Predictions of a model fitted to DFT for materials that may not exist:

Task: estimate the ML-DFT-HSE06 result for Bi₂₄NbSb₇Te₄₈ [P1, triclinic].
Answer: predicted VBM–CBM gap 0.6 eV

Q: What does ML-DFT-HSE06 give for Bi₇WSi₈O₂₈ [C2/m, monoclinic]?
A: The predicted VBM–CBM gap is 1.7 eV.

Q: What does ML-DFT-HSE06 give for RbSbTeO6 [Imma]?
A: The predicted VBM–CBM gap is 2.9 eV.

Task: estimate the ML-DFT-HSE06 result for Li₆Ca₈CdPbO₂F₂₂ [Pm, monoclinic].
Answer: predicted VBM–CBM gap 4.6 eV

Task: estimate the ML-DFT-HSE06 result for ZnTiS(AsO4)3 [R3c].
Answer: predicted VBM–CBM gap 2.3 eV

Q: What does ML-HSE06+D3 give for In₂O₂HCl [P3̄m1, trigonal]?
A: The predicted VBM–CBM gap is 2.6 eV.

Q: What does ML-DD-RSH-CAM with spin-orbit coupling give for LiCuAl₂S₄ [P2₁, monoclinic]?
A: The predicted VBM–CBM gap is 4.9 eV.

Q: What does ML-DFT-HSE06 give for CdBeAsF [P4/nmm]?
A: The predicted VBM–CBM gap is 1.4 eV.

Task: estimate the ML-DFT-HSE06 result for Lu2Te5O13 [P-1].
Answer: predicted VBM–CBM gap 4.2 eV

Task: estimate the ML-DFT-HSE06 result for Mn₅GeO₈ [C2, monoclinic].
Answer: predicted VBM–CBM gap 1.6 eV

Q: What does ML-G0W0 with spin-orbit coupling give for MgHg₄Te₅ [I4̄, tetragonal]?
A: The predicted VBM–CBM gap is 0.4 eV.

Q: What does ML-DFT-HSE06 give for Nb₇Te₂Se₁₂ [Cm, monoclinic]?
A: The predicted VBM–CBM gap is 0.0 eV.

Task: estimate the ML-DFT-HSE06 result for NaCaAt3 [Cmmm].
Answer: predicted VBM–CBM gap 3.7 eV

Q: What does ML-DFT-HSE06 give for Sc7TaMo12O48 [P1]?
A: The predicted VBM–CBM gap is 0.5 eV.

Task: estimate the ML-DFT-HSE06 result for CaSc₇V₇O₂₈(WO₄) [I222, orthorhombic].
Answer: predicted VBM–CBM gap 4.3 eV

Task: estimate the ML-DFT-HSE06 result for PrZr₂F₁₁ [Ibam, orthorhombic] (remark: 4f levels left out).
Answer: predicted VBM–CBM gap 8.2 eV

Q: What does ML-DFT-HSE06 give for Fr₂CsRb₃Co₃Br₁₂ [Cc, monoclinic]?
A: The predicted VBM–CBM gap is 3.7 eV.

Q: What does ML-DFT-HSE06 give for CuB₃Ge₂Te₂ [Cmm2, orthorhombic]?
A: The predicted VBM–CBM gap is 0.6 eV.

Task: estimate the ML model of an optimally tuned hybrid with spin-orbit coupling result for Ge₂As₂Se₅ [P3̄m1, trigonal].
Answer: predicted VBM–CBM gap 0.5 eV

Q: What does ML-DFT-HSE06 give for PbPtI₄ [C2/m, monoclinic]?
A: The predicted VBM–CBM gap is 1.7 eV.

Task: estimate the ML-DFT-HSE06 result for Rb₃KAu₂O [Immm, orthorhombic].
Answer: predicted VBM–CBM gap 1.1 eV

Task: estimate the ML-DFT-HSE06 result for MgMn₂Cd₇Se₁₀ [I4̄, tetragonal].
Answer: predicted VBM–CBM gap 1.8 eV

Task: estimate the ML-DFT-HSE06 result for scheelite-type sodium gadolinium tungstate [I4̄, tetragonal].
Answer: predicted VBM–CBM gap 5.5 eV

Q: What does ML-DFT-HSE06 give for Sr₄Ga₃Sn₂Se₁₃ [R3, rhombohedral]?
A: The predicted VBM–CBM gap is 1.0 eV.

Q: What does ML-DFT-HSE06 give for LiGa(NH₂)₄ [P2₁, monoclinic]?
A: The predicted VBM–CBM gap is 4.7 eV.

Task: estimate the ML-DFT-HSE06 result for Pr₃Yb₃(ScO₃)₅ [P6₃mc, hexagonal] (remark: 4f levels left out).
Answer: predicted VBM–CBM gap 1.2 eV

Task: estimate the ML-DFT-HSE06 result for Ra₂EuVO₆ [Fm3̄m, cubic].
Answer: predicted VBM–CBM gap 2.6 eV

Task: estimate the ML-DFT-HSE06 result for TlGaO₂(OH)₂ [Cm, monoclinic].
Answer: predicted VBM–CBM gap 2.6 eV

Q: What does ML-DFT-HSE06 give for BaNiInZn [R3m]?
A: The predicted VBM–CBM gap is 0.0 eV.

Q: What does ML-evGW0 give for TaCrAu₂Se₈ [P1, triclinic]?
A: The predicted VBM–CBM gap is 0.6 eV.

Task: estimate the ML-DFT-HSE06 result for lanthanum nickel manganite [P2₁/c, monoclinic].
Answer: predicted VBM–CBM gap 2.8 eV

Q: What does ML-DFT-HSE06 give for RhBrF₂ [R3m, rhombohedral]?
A: The predicted VBM–CBM gap is 2.9 eV.